{"formula": "HgAs4", "sg": "P41212", "xc": "ML-r2SCAN+rVV10", "Young's modulus [GPa]": 47.9}
{"formula": "TlHgF3", "sg": "P1, no. 1", "xc": "ML-r2SCAN+rVV10", "Young's modulus [GPa]": 32.1}
{"formula": "RbTeCl3", "sg": "P1, no. 1", "xc": "ML-r2SCAN+rVV10", "Young's modulus [GPa]": 13.6}
{"formula": "V2MoPd2", "sg": "P4/mbm, no. 127", "xc": "ML-r²SCAN", "Young's modulus [GPa]": 180}